Machine-learning estimates, not calculations

formula & method & remark & work of separation [J/m²] \\
\hline
lead telluride (100)/potassium tetrachloropalladate(II) (001) & ML-estimated r²SCAN+rVV10 & - & 0.2 \\
Cmc21 Zn2PN3(100) on Pnma GdAlO3(100) & ML-estimated r²SCAN+rVV10 & - & 1.2 \\
YPt$_{2}$(111)/niobium disilicide (0001) & ML-estimated r²SCAN+rVV10 & - & 3.9 \\
nickel(001) bonded to W-terminated tungsten carbide (0001) & ML-estimated r²SCAN+rVV10 & this method has passed no lab check, and failed one on pairs that react & 5.7 \\
Mn$_{3}$Ga(001)/TbZn(100) & ML-estimated r²SCAN+rVV10 & - & 3 \\
P4/mmm MnPt(001) on P63/mmc AuSn(10-10) & ML-estimated r²SCAN+rVV10 & - & 2.4 \\
Pnma Ni3B(011) on Pm-3m TlCl(100) & ML-estimated r²SCAN+rVV10 & this method failed a lab check: work of separation & 1 \\
cuprous oxide (111)/CaNb$_{2}$O$_{4}$(010) & ML-estimated r²SCAN+rVV10 & - & 1.4 \\
I4/mmm TiAl3(001) on Pm-3m Sc3InN(100) & ML-estimated r²SCAN+rVV10 & - & 2.7 \\
ZrNi$_{3}$(10-10)/SrSn(111) & ML-estimated r²SCAN+rVV10 & - & 2.3 \\
Fm-3m NbN(100) on P4/mbm RbAlF4(001) & ML-estimated r²SCAN+rVV10 & this method failed a lab check: work of separation & 0.2 \\
hafnium monosilicide (001)/hexagonal zinc sulfide (0001)A [4H polytype] & ML-estimated r²SCAN+rVV10 & this method failed a lab check: work of separation & 1.6 \\
Pt$_{3}$Ge(112)/TbMg(110) & ML-estimated r²SCAN+rVV10 & - & 4 \\
dirhodium phosphide (110)/perovskite calcium stannate (100) & ML-estimated r²SCAN+rVV10 & this method failed a lab check: work of separation & 1.7 \\
calcium oxide (100)/RuGa$_{2}$(001) & ML-estimated r²SCAN+rVV10 & - & 0.9 \\
titanium disilicide (111) (Fddd)/lanthanum oxychloride (001) & ML-estimated r²SCAN+rVV10 & this method failed a lab check: work of separation & 0.3 \\
nickel ditelluride (0001)/tin(110) & ML-estimated r²SCAN+rVV10 & - & 0.7 \\
Nb$_{3}$Te(110)/gold(110) & ML-estimated r²SCAN+rVV10 & - & 4.2 \\
platinum(111)/AlInP$_{2}$(100) [zincblende (110)] & ML-estimated r²SCAN+rVV10 & this method failed a lab check: work of separation & 3.2 \\
thorium monophosphide (100)/terbium arsenide (100) & ML-estimated r²SCAN+rVV10 & - & 1.8 \\
hafnium digermanide (001)/magnesium fluoride (100) & ML-estimated r²SCAN+rVV10 & this method failed a lab check: work of separation & 0.5 \\
ruthenium aluminide (110) bonded to tantalum carbide (001) & ML-estimated r²SCAN+rVV10 & this method has passed no lab check, and failed one on pairs that react & 3.1 \\
copper indium oxide (11-20)/zinc monoarsenide (010) & ML-estimated r²SCAN+rVV10 & - & 1 \\
ZrW$_{2}$(110)/NbIr$_{3}$(100) & ML-estimated r²SCAN+rVV10 & - & 5.5 \\